Output of a DFT surrogate (not simulated directly).

| compound | space group | case | functional | remark | transition level below conduction band (0/-1) [eV] |
|---|---|---|---|---|---|
| BaSr₂O₃ | P3̄m1 | substitutional N impurity at the O site | ML-r²SCAN with HSE06 band edges | further charges may be stable | 1.61 |